Machine-learning estimates, not calculations

* anatase TiO2 (I41/amd, no. 141), defect pair of an aluminum-for-titanium substitution and an interstitial copper atom (Al_Ti–Cu_i): ML-predicted HSE06 hybrid DFT (remark: shallow levels aren't counted) (+/0) thermodynamic transition level above the valence band edge 2.27 eV
* wurtzite BeO (P63mc, no. 186), defect pair of a fluorine-for-oxygen substitution and an interstitial potassium atom (F_O–K_i): estimated HSE06 hybrid DFT (remark: shallow levels aren't counted) (0/2-) thermodynamic transition level above the valence band edge 7.95 eV
* alpha-quartz SiO2 (P3221, no. 154), defect pair of a rhenium-for-silicon substitution and an interstitial fluorine atom (Re_Si–F_i): ML-HSE06 hybrid DFT (remark: shallow levels aren't counted) (-/2-) thermodynamic transition level above the valence band edge 7.28 eV
* GaAs, defect pair of an iron-for-gallium substitution and a phosphorus-for-arsenic substitution (Fe_Ga–P_As): surrogate HSE06 hybrid DFT (remark: shallow levels aren't counted) acceptor ionization energy (0/-) 0.48 eV
* h-BN (P63/mmc, no. 194), defect pair of a hafnium-for-boron substitution and a magnesium-for-boron substitution (Hf_B–Mg_B): ML-predicted HSE06 hybrid DFT (remark: shallow levels aren't counted) (2+/+) thermodynamic transition level above the valence band edge 0.43 eV
* m-HfO2, defect pair of a titanium-for-hafnium substitution and an interstitial hydrogen atom (Ti_Hf–H_i): estimated HSE06 hybrid DFT (remark: shallow levels aren't counted) (0/2-) thermodynamic transition level above the valence band edge 4.39 eV
* GaP, defect pair of a strontium-for-gallium substitution and an interstitial nitrogen atom (Sr_Ga–N_i): ML-HSE06 hybrid DFT (remark: shallow levels aren't counted) (+/0) thermodynamic transition level above the valence band edge 0.03 eV
* corundum (Al2O3), defect pair of a beryllium-for-aluminum substitution and an yttrium-for-aluminum substitution (Be_Al–Y_Al): ML-estimated HSE06 hybrid DFT (remark: shallow levels aren't counted) (2+/+) thermodynamic transition level above the valence band edge 0.33 eV
* baddeleyite (ZrO2), defect pair of a vacancy on the oxygen sublattice and an interstitial sodium atom (V_O–Na_i): ML-HSE06 hybrid DFT (remark: shallow levels aren't counted) (+/0) thermodynamic transition level above the valence band edge 4.6 eV
* zinc-blende SiGe (F-43m, no. 216), defect pair of a phosphorus-for-silicon substitution and an interstitial manganese atom (P_Si–Mn_i), modeled as an ordered alloy: ML-HSE06 hybrid DFT (remark: shallow levels aren't counted) (2+/+) thermodynamic transition level above the valence band edge 0.44 eV
* InGaZnO4 (P2/m, no. 10), defect pair of an aluminum-for-indium substitution and a vacancy on the gallium sublattice (Al_In–V_Ga), modeled as an ordered alloy: ML-estimated HSE06 hybrid DFT (remark: shallow levels aren't counted) (0/2-) thermodynamic transition level above the valence band edge 1.66 eV
* GaN, defect pair of a sulfur-for-nitrogen substitution and an interstitial cobalt atom (S_N–Co_i): ML-predicted HSE06 hybrid DFT (remark: shallow levels aren't counted) (3+/2+) thermodynamic transition level above the valence band edge 0.66 eV